Estimates, from a fitted model

ML-estimated tensile modulus [GPa]:
Te₁.₉Se₀.₁Pd: 69
Cs₀.₁₅Rb₀.₈₅GdTe₂ (space group #166): 39.9
Fe₃.₄₅Ge₀.₅₅N₀.₈₆: 196
Co₅Si₃: 256
NdY₆In₆: 63
Ta0.7Ti0.3B2: 577
V₁₁C: 157
Ni₀.₂Au₀.₈: 105